Surrogate-model predictions

Calculations on cesium tellurium bromide (100) (Fm-3m) with a HfMo2(100) (Fd-3m) overlayer with surrogate r²SCAN+rVV10 (remark: this method failed a lab check: work of separation) yield a work of separation of 0.7 J/m².